BaSiAg$_{2}$Te$_{4}$S$_{6}$ (I222) by ML-r2SCAN meta-GGA → largest shear d 34 pC/N
LaSc$_{3}$B$_{4}$Se$_{12}$ (R32) by ML-r2SCAN+U and HSE06 → largest shear d 25.0 pC/N
NpCuPtS3 (P212121) by ML-r2SCAN meta-GGA → largest shear d 6.3 pC/N
Zn$_{2}$PbSe$_{3}$ (Cc) by ML-r2SCAN meta-GGA → largest shear d 19.1 pC/N
Ba$_{3}$Ge$_{6}$O$_{9}$N$_{4}$ (P3) by ML-r2SCAN meta-GGA → largest shear d 7.0 pC/N
Ra2ZnSi2O7 (P-421m) by ML-r2SCAN meta-GGA → largest shear d 2.24 pC/N
BiCa$_{4}$AsO (I4mm) by ML-r2SCAN meta-GGA → largest shear d 8.4 pC/N
Zn$_{2}$TeSe (I-42d) by ML-r2SCAN meta-GGA → largest shear d 0.69 pC/N
Mg2Si2AsP3 (C2) by ML-r2SCAN meta-GGA → largest shear d 5.7 pC/N
PO$_{2}$Br (Cc) by ML-r2SCAN meta-GGA → largest shear d 15.0 pC/N
SnZnMgCl$_{6}$ (P312) by ML-r2SCAN meta-GGA → largest shear d 18.0 pC/N
SnMgP$_{2}$O$_{8}$ (R3) by ML-r2SCAN+U and HSE06 → largest shear d 2.95 pC/N